These notes report only estimates from a machine-learned model of what the named methods would give, not calculations or measurements. Some random noise has been added.

If surrogate HSE06 is used for H on As's site next to O on As's site in zinc-blende AlAs (F-43m), the resulting binding energy (positive if they attract) (between neutral defects) is 1.71 eV.
Note on the Ti vacancy neighboring a Cu substitutional on Ti in anatase (O2Ti): pairing energy (positive means attraction) for neutral defects with surrogate HSE06 is -0.79 eV.
Our surrogate HSE06 estimate of the trap binding energy (last interstitial only, all species neutral, positive if trapped) for an interstitial vanadium atom bound to a vacancy whose nearest neighbours include four S in Si (silicon) is about 0.5 eV.
Entry for the Sn-on-Si substitution at the interface that silicon(001) forms with LaZn₄ (relaxed from COD 2018489) (remark: an idealized interface): surrogate r²SCAN interface segregation energy (lowest-energy interface site minus semiconductor bulk site) = about -0.4 eV.
When indium(101) on Hf-terminated hafnium diboride (0001) (aluminium diboride structure) with 7.8 Mn atoms per square nanometre where the two meet (remark: this method has passed no lab check, and failed one on pairs that react) is treated with surrogate r2SCAN+rVV10, the relaxed interfacial work of separation is about 2.86 J m⁻².
What does surrogate HSE06 give for the trapping energy (energy released when the neutral cluster binds one more neutral interstitial) of the dopant-decorated vacancy N3V in diamond-cubic germanium (Fd-3m) after capturing the Al interstitial? 4.0 eV.
Evaluating the complex binding energy (neutral pair from neutral constituents, > 0 is attractive) for an O vacancy defect neighboring the F interstitial in rhombohedral lanthanum aluminum oxide with surrogate HSE06 gives 8.2 eV.
The surrogate HSE06 data give the association energy for neutral pair from neutral constituents (positive = bound) for a nearest-neighbor Clᵢ–V_Sn pair in rutile SnO₂ as 6.5 eV.
The surrogate r2SCAN+rVV10 result for the separation energy per unit area (after relaxation, impurity kept on the side that minimizes the energy) of osmium(0001) bonded to PdCoO₂(01-12) (delafossite structure) with S at a dose of 4.4e14 cm^-2 in between (remark: this method has passed no lab check, and failed one on pairs that react) is 0.7 J m⁻².
For the pair binding energy for neutral defects (energy released on pairing) of Cl on Te's site next to interstitial Nb in ZnTe (F-43m), surrogate HSE06 yields 0.4 eV.
Result for scandium monogermanide on germanium(111) with interstitial Na at the interface (remark: an idealized interface), surrogate r²SCAN level, dopant segregation energy (best interface site relative to the semiconductor interior, negative if the interface is preferred): about -0.2 eV.
The film-substrate work of separation (including relaxation, with the impurity remaining on the surface where it is more stable) that surrogate r²SCAN assigns to lanthanum(001)/Hf-terminated strontium hafnate (101) (orthorhombic perovskite structure) with an amount of C equivalent to 1.56 ML between film and substrate (remark: not checked against measurements) is 0.10 J m⁻².
The surrogate HSE06 result for the association energy for neutral pair from neutral constituents (energy released on pairing) of H_i-B_i in rutile TiO2 (P42/mnm) is -0.3 eV.
Question: For Al_i-Co_Ge in zinc-blende SiGe (F-43m, an ordered alloy), what is the pair binding energy for neutral pair from neutral constituents (positive means attraction) in surrogate HSE06? Answer: 2.52 eV.
